Compound & Space group & System & Theory & Remark & Result \\
\hline
ScLi2Fe5 & P4/nmm, #129 & - & ML-r2SCAN & - & lowest energy among non-FM spin configurations, referenced to FM 8 meV per magnetic atom \\
RhNi6 & R-3m, #166 & - & ML-r2SCAN & - & saturation magnetic polarisation Js 0.816 T \\
K6Ni9AgO2F26 & C2/c, #15 & - & ML-r²SCAN+U+rVV10 & - & maximum spin moment within an atomic sphere 1.75 Bohr magnetons \\
LiTiTeO6 & C2/c & at 300 K & ML-r2SCAN & - & thermal diffusivity of the lattice 1.22 mm²/s \\
Ac2Ni4Sn2O11 & C2/m & - & ML-r²SCAN+U shifted to the HSE06 gap & - & predicted absorption threshold measured from the band-gap energy 0.883 eV \\
HfMnGa8Au & P-62m, #189 & - & ML-r2SCAN & - & imaginary part of the dielectric constant due to interband transitions at 5 eV 7.11 \\
Cu4OI2 & C2/m, #12 & - & ML-r²SCAN+rVV10 shifted to the HSE06 gap & - & photon energy at which the direct absorption coefficient reaches 1 μm⁻¹ 1.79 eV \\
MnRu8 & Cm & - & ML-r2SCAN & - & saturation magnetic polarisation Js 0.009 T \\
PtCo2Cr5 & I4/mmm & - & ML-r2SCAN & - & imaginary part of the dielectric constant due to interband transitions at 0.75 eV 39.0 \\
Na7LaAl4C7N & R3m & - & ML-r2SCAN & - & phonon free energy at 1000 K -243 meV per atom \\
LaNiRhSi2 & P4/nmm, #129 & - & ML-r2SCAN & - & maximum spin moment within an atomic sphere 0.34 Bohr magnetons \\
VCo2Se3 & Imm2, #44 & - & ML-r²SCAN+rVV10 & - & total DOS at the Fermi energy 0.168 per eV per atom \\
Ba2Sb6ZnAs & C2/m, #12 & - & ML-r2SCAN & - & imaginary part of the dielectric constant due to interband transitions at 1.5 eV 24.1 \\
Pb2BSe & R-3m, #166 & - & ML-r2SCAN & - & Pugh's ductility index (B/G) 2.56 \\
SrBeAuZn2 & P63mc, #186 & - & ML-r2SCAN & - & longitudinal speed of sound 3.62 km/s \\
YNiTiS5 & C2/m, #12 & - & ML-r²SCAN+rVV10 & - & (ρλ)_max (worst transport axis) 315 ×10⁻¹⁶ Ω m² \\
BaMg2Bi2 & P-3m1, #164 & Sn substitutional on Bi (Sn_Bi), under the most favorable growth conditions for the defect & ML-r²SCAN+rVV10 with HSE06 band edges & further charges may be stable & defect formation energy ΔHD,q (q = 0, EF = EV) 0.76 eV \\
SrBeF4 & I41/amd, #141 & - & ML-r2SCAN & - & intensity of the strongest infrared line 891 km/mol \\
Sr4Mg3Ga & P4/mmm, #123 & - & ML-r2SCAN & - & resistivity scaling figure of merit ρλ for the best axis 16.5 ×10⁻¹⁶ Ω m² \\
P63/mmc BaNiO3(10-10)/R-3c Al2O3(0001) interface, fit 2 & - & - & ML-r²SCAN+rVV10 & - & interface dipole -2.24 eV \\
Zn2ScAlS5 & P2/m, #10 & - & ML-r²SCAN+rVV10 & - & zero-point energy correction 43.3 meV per atom \\
La9Mg6Ir3Au2 & Cmcm, #63 & - & ML-r²SCAN+rVV10 & - & absorption cross section per particle volume (C_abs/V) for a small sphere immersed in water, 400 to 700 nm 22.2 μm²/μm³ \\
Be2HfF8 & I41/acd & - & ML-r2SCAN & - & E_coh per atom 5.66 eV/atom \\
Ba2Ca(VO)2(AsO4)4 & Pc, #7 & - & ML-r²SCAN shifted to the HSE06 gap & - & n(589 nm) 1.91 \\
KCoZnH6 & P312, #149 & - & ML-r2SCAN & - & E_coh per atom 2.45 eV/atom \\
NaOH·H2O & C2/m, #12 & - & ML-r²SCAN+rVV10 & - & predicted lowest direct energy gap with spin–orbit effects 4.82 eV \\
Sr3Te2S & I4/mmm & - & ML-r²SCAN+rVV10 & - & phonon free energy at 600 K -215 meV per atom \\
Sc7Zr2 & P-31m & - & ML-r2SCAN & - & imaginary part of the dielectric constant due to interband transitions at 1.25 eV 27.6 \\
ZrPt4Zn3 & Pmma, #51 & - & ML-r2SCAN & - & intensity reflection coefficient at 650 nm 56.3 % \\
N5Ti4 & P63/mcm, #193 & - & ML-r2SCAN & - & Debye sound velocity vD 5.97 km/s \\
Ni2PtGe4 & C2/c, #15 & - & ML-r2SCAN & - & absorption cross section per particle volume (C_abs/V) for a small sphere immersed in water, 400 to 700 nm 13.3 μm²/μm³ \\
BaMg6Cu6 & Immm, #71 & - & ML-r2SCAN & - & (ρλ)_max (worst transport axis) 17.2 ×10⁻¹⁶ Ω m² \\